formula; space group; method; remark; result
(001) monoclinic KCa2(FeF4)F4 surface; C2/m, no. 12; ML-r²SCAN; -; surface energy per unit area 0.40 J/m²
orthorhombic Sc4GaC2; Cmcm, no. 63; ML-r²SCAN; -; estimated band gap Eg 0.00 eV
tetragonal La2CoPd3Ge4; P4mm, no. 99; ML-r²SCAN; -; bare plasma frequency ωpl 3.55 eV
triclinic SrMo4O12; P1, no. 1; ML-r2SCAN+U; without LO-TO splitting; highest Γ-point phonon frequency 915 cm^-1